Surrogate-model predictions

polar orthorhombic HfO2, interstitial Li next to interstitial Ni by surrogate HSE06 → binding energy (positive if they attract) (Li_i(+1) + Ni_i(0) → Li_i–Ni_i(+1)) 0.22 eV